Properties predicted by machine learning for materials that may not exist (not calculations):

crystal & functional & remark & formation energy [eV/atom] \\
\hline
amorphous Fe82B15Co3 & ML-r2SCAN & a learned potential made the glass & 0.06 \\
(Sn0.52Si0.48)O2 glass & ML-r2SCAN+rVV10 & a learned potential made the glass & -2.26 \\
La-Nb-Al-O glass (cation ratio La:Nb:Al = 41:36:23) & ML-r2SCAN+rVV10 & a learned potential made the glass & -3.35 \\
amorphous Si63Al32Ca5 oxynitride with 74% N & ML-r2SCAN+rVV10 & a learned potential made the glass & -1.64 \\
antimony-phosphorus-selenium glass (21 at.% Sb, 10 at.% P and 69 at.% Se) & ML-r2SCAN+rVV10 & a learned potential made the glass & -0.07 \\
Bi/Sn-doped Ta2O5 glass (8 cation % Bi and 5 cation % Sn) & ML-r2SCAN+rVV10 & a learned potential made the glass & -2.88 \\
terbium-arsenic-phosphorus-selenium glass (29 at.% Tb, 20 at.% As, 14 at.% P and 37 at.% Se) & ML-r2SCAN+rVV10 & a learned potential made the glass & -1.19 \\
magnesium-lanthanum glass (69 at.% Mg and 31 at.% La) & ML-r2SCAN & a learned potential made the glass & 0.03 \\
Nb-Ta-B-O glass (cation ratio Nb:Ta:B = 66:23:11) & ML-r2SCAN+rVV10 & a learned potential made the glass & -2.84 \\
amorphous Si71P18Mg11 oxide & ML-r2SCAN+rVV10 & a learned potential made the glass & -2.84 \\
Bi-Ta-Ti-O glass (cation ratio Bi:Ta:Ti = 51:43:6) & ML-r2SCAN+rVV10 & a learned potential made the glass & -2.35 \\
Ti-Si-P-O glass (cation ratio Ti:Si:P = 47:43:10) & ML-r2SCAN+rVV10 & a learned potential made the glass & -3.03 \\
Si-K-Al-O glass (cation ratio Si:K:Al = 71:23:6) & ML-r2SCAN+rVV10 & a learned potential made the glass & -2.91 \\
Hf-Ga-Si-O glass (cation ratio Hf:Ga:Si = 51:39:10) & ML-r2SCAN+rVV10 & a learned potential made the glass & -3.03 \\
Si-Ti-Ge-Ta-O glass (cation ratio Si:Ti:Ge:Ta = 31:26:25:18) & ML-r2SCAN+rVV10 & a learned potential made the glass & -2.73 \\
amorphous Co77Ba23 oxide & ML-r2SCAN+rVV10 & a learned potential made the glass & -1.95 \\
amorphous Zr85Ge15 oxide & ML-r2SCAN+rVV10 & a learned potential made the glass & -3.38 \\
Al16Si13.9Zr6.1Hf4.9O29.5N29.5 glass & ML-r2SCAN+rVV10 & a learned potential made the glass & -2.24 \\
Al26.9Si13.9O41.5N17.8 glass & ML-r2SCAN+rVV10 & a learned potential made the glass & -2.50 \\
(Zr0.75Si0.25)O2 glass & ML-r2SCAN+rVV10 & a learned potential made the glass & -3.47 \\
Ta-Zn-Al-Zr-O glass (cation ratio Ta:Zn:Al:Zr = 61:22:11:6) & ML-r2SCAN+rVV10 & a learned potential made the glass & -2.88 \\
tungsten-gallium-germanium glass (46 at.% W, 45 at.% Ga and 9 at.% Ge) & ML-r2SCAN+rVV10 & a learned potential made the glass & 0.26 \\
germanium-antimony-sulfur glass (36 at.% Ge, 30 at.% Sb and 34 at.% S) & ML-r2SCAN+rVV10 & a learned potential made the glass & -0.05 \\
germanium-phosphorus-tellurium-sulfur glass (12 at.% Ge, 19 at.% P, 61 at.% Te and 8 at.% S) & ML-r2SCAN+rVV10 & a learned potential made the glass & 0.09 \\